Predictions of a model fitted to DFT for known or invented materials (not simulated directly)

Crystal & Functional & Remark & Result \\
\hline
In$_{0.75}$Al$_{0.125}$Ga$_{0.125}$P/AlAs interface, strained to AlAs$_{0.25}$P$_{0.75}$ (001) & ML-HSE06 + SOC & this method failed a lab check & barrier height for holes going from In$_{0.75}$Al$_{0.125}$Ga$_{0.125}$P to AlAs 0.10 eV \\
In0.375Al0.125Ga0.5P/In0.8125Al0.1875As on Al0.6875Ga0.3125As(001) & ML-HSE06 + SOC & this method failed a lab check & barrier height for holes going from In$_{0.375}$Al$_{0.125}$Ga$_{0.5}$P to In$_{0.8125}$Al$_{0.1875}$As -0.66 eV \\
In$_{0.5}$Al$_{0.5}$As$_{0.6875}$P$_{0.3125}$/Al$_{0.625}$Ga$_{0.375}$As$_{0.375}$Sb$_{0.625}$ interface, strained to InAs (001) & ML-HSE06 + SOC & this method failed a lab check & barrier height for holes going from In$_{0.5}$Al$_{0.5}$As$_{0.6875}$P$_{0.3125}$ to Al$_{0.625}$Ga$_{0.375}$As$_{0.375}$Sb$_{0.625}$ -0.40 eV \\
GaAs$_{0.75}$P$_{0.25}$/In$_{0.25}$Al$_{0.75}$As$_{0.375}$P$_{0.625}$ interface, strained to GaAs (001) & ML-HSE06 + SOC & this method failed a lab check & barrier height for holes going from GaAs$_{0.75}$P$_{0.25}$ to In$_{0.25}$Al$_{0.75}$As$_{0.375}$P$_{0.625}$ 0.60 eV \\
In$_{0.125}$Al$_{0.125}$Ga$_{0.75}$As/Al$_{0.4375}$Ga$_{0.5625}$As interface, strained to GaAs (110) & ML-HSE06 + SOC & this method failed a lab check & barrier height for holes going from In$_{0.125}$Al$_{0.125}$Ga$_{0.75}$As to Al$_{0.4375}$Ga$_{0.5625}$As 0.26 eV \\
In0.0625Ga0.9375As0.9375P0.0625/In0.1875Ga0.8125As on GaAs(001) & ML-HSE06 + SOC & this method failed a lab check & barrier height for holes going from In$_{0.0625}$Ga$_{0.9375}$As$_{0.9375}$P$_{0.0625}$ to In$_{0.1875}$Ga$_{0.8125}$As -0.09 eV \\
CdS$_{0.875}$Te$_{0.125}$/In$_{0.1875}$Al$_{0.6875}$Ga$_{0.125}$As interface, strained to InAs$_{0.0625}$P$_{0.9375}$ (110) & ML-HSE06 + SOC & this method failed a lab check & barrier height for holes going from CdS$_{0.875}$Te$_{0.125}$ to In$_{0.1875}$Al$_{0.6875}$Ga$_{0.125}$As -0.77 eV \\
In$_{0.1875}$Al$_{0.125}$Ga$_{0.6875}$As$_{0.75}$P$_{0.25}$/Si$_{0.4375}$Ge$_{0.46875}$Sn$_{0.09375}$ interface, strained to Si$_{0.25}$Ge$_{0.75}$ (001) & ML-HSE06 + SOC & this method failed a lab check & barrier height for holes going from In$_{0.1875}$Al$_{0.125}$Ga$_{0.6875}$As$_{0.75}$P$_{0.25}$ to Si$_{0.4375}$Ge$_{0.46875}$Sn$_{0.09375}$ -0.45 eV \\
Al0.8125Ga0.1875As/In0.3125Al0.6875As0.0625P0.9375 on GaAs(110) & ML-HSE06 + SOC & this method failed a lab check & barrier height for holes going from Al$_{0.8125}$Ga$_{0.1875}$As to In$_{0.3125}$Al$_{0.6875}$As$_{0.0625}$P$_{0.9375}$ 0.34 eV \\
AlAs$_{0.3125}$Sb$_{0.6875}$/In$_{0.0625}$Al$_{0.6875}$Ga$_{0.25}$Sb interface, strained to In$_{0.275}$Al$_{0.725}$As (001) & ML-HSE06 + SOC & this method failed a lab check & barrier height for holes going from AlAs$_{0.3125}$Sb$_{0.6875}$ to In$_{0.0625}$Al$_{0.6875}$Ga$_{0.25}$Sb -0.45 eV \\
GaAs$_{0.125}$Sb$_{0.875}$/CdS$_{0.6875}$Se$_{0.3125}$ interface, strained to GaSb (110) & ML-HSE06 + SOC & this method failed a lab check & barrier height for holes going from GaAs$_{0.125}$Sb$_{0.875}$ to CdS$_{0.6875}$Se$_{0.3125}$ 1.69 eV \\
In0.875Ga0.125As/In0.3125Ga0.6875As0.625Sb0.375 on GaSb(001) & ML-HSE06 + SOC & this method failed a lab check & barrier height for holes going from In$_{0.875}$Ga$_{0.125}$As to In$_{0.3125}$Ga$_{0.6875}$As$_{0.625}$Sb$_{0.375}$ -0.34 eV \\
GaAs$_{0.75}$P$_{0.25}$/In$_{0.25}$Al$_{0.75}$As$_{0.5}$P$_{0.5}$ interface, strained to GaAs (001) & ML-HSE06 + SOC & this method failed a lab check & barrier height for holes going from GaAs$_{0.75}$P$_{0.25}$ to In$_{0.25}$Al$_{0.75}$As$_{0.5}$P$_{0.5}$ 0.54 eV \\
In$_{0.1875}$Al$_{0.125}$Ga$_{0.6875}$As/Al$_{0.5625}$Ga$_{0.4375}$As$_{0.5}$Sb$_{0.5}$ interface, strained to InP (001) & ML-HSE06 + SOC & this method failed a lab check & barrier height for holes going from In$_{0.1875}$Al$_{0.125}$Ga$_{0.6875}$As to Al$_{0.5625}$Ga$_{0.4375}$As$_{0.5}$Sb$_{0.5}$ -0.10 eV \\
Si$_{0.875}$Ge$_{0.0625}$Sn$_{0.0625}$/Si$_{0.9375}$Ge$_{0.0625}$ interface, strained to Si (110) & ML-HSE06 + SOC & this method failed a lab check & barrier height for holes going from Si$_{0.875}$Ge$_{0.0625}$Sn$_{0.0625}$ to Si$_{0.9375}$Ge$_{0.0625}$ 0.28 eV \\
AlAs/In0.125Al0.6875Ga0.1875As on Al0.6875Ga0.3125As(001) & ML-HSE06 + SOC & this method failed a lab check & barrier height for holes going from AlAs to In$_{0.125}$Al$_{0.6875}$Ga$_{0.1875}$As -0.23 eV \\
Hg$_{0.375}$Mg$_{0.625}$S/Zn$_{0.375}$Cd$_{0.625}$S interface, strained to GaAs (001) & ML-HSE06 + SOC & this method failed a lab check & barrier height for holes going from Hg$_{0.375}$Mg$_{0.625}$S to Zn$_{0.375}$Cd$_{0.625}$S -0.09 eV \\
InAs/InAs0.0625P0.9375 on GaAs(001) & ML-HSE06 + SOC & this method failed a lab check & barrier height for holes going from InAs to InAs$_{0.0625}$P$_{0.9375}$ 0.58 eV \\
GaAs/Zn$_{0.8125}$Mg$_{0.1875}$S$_{0.1875}$Se$_{0.8125}$ interface, strained to In$_{0.375}$Al$_{0.625}$As (001) & ML-HSE06 + SOC & this method failed a lab check & barrier height for holes going from GaAs to Zn$_{0.8125}$Mg$_{0.1875}$S$_{0.1875}$Se$_{0.8125}$ 1.12 eV \\
In0.25Ga0.75As0.1875Sb0.8125/Hg0.375Cd0.625Se0.5625Te0.4375 on CdTe(110) & ML-HSE06 + SOC & this method failed a lab check & barrier height for holes going from In$_{0.25}$Ga$_{0.75}$As$_{0.1875}$Sb$_{0.8125}$ to Hg$_{0.375}$Cd$_{0.625}$Se$_{0.5625}$Te$_{0.4375}$ 0.71 eV \\
In$_{0.5625}$Al$_{0.1875}$Ga$_{0.25}$Sb/AlSb interface, strained to In$_{0.625}$Al$_{0.375}$Sb (001) & ML-HSE06 + SOC & this method failed a lab check & barrier height for holes going from In$_{0.5625}$Al$_{0.1875}$Ga$_{0.25}$Sb to AlSb 0.23 eV \\
In$_{0.875}$Al$_{0.125}$P/In$_{0.6875}$Al$_{0.25}$Ga$_{0.0625}$As interface, strained to InP (110) & ML-HSE06 + SOC & this method failed a lab check & barrier height for holes going from In$_{0.875}$Al$_{0.125}$P to In$_{0.6875}$Al$_{0.25}$Ga$_{0.0625}$As -0.44 eV \\
InAs$_{0.75}$Sb$_{0.25}$/In$_{0.8125}$Ga$_{0.1875}$As$_{0.375}$Sb$_{0.625}$ interface, strained to GaSb (001) & ML-HSE06 + SOC & this method failed a lab check & barrier height for holes going from InAs$_{0.75}$Sb$_{0.25}$ to In$_{0.8125}$Ga$_{0.1875}$As$_{0.375}$Sb$_{0.625}$ -0.28 eV \\
GaSb/MgS$_{0.25}$Se$_{0.75}$ interface, strained to GaSb (001) & ML-HSE06 + SOC & this method failed a lab check & barrier height for holes going from GaSb to MgS$_{0.25}$Se$_{0.75}$ 2.33 eV \\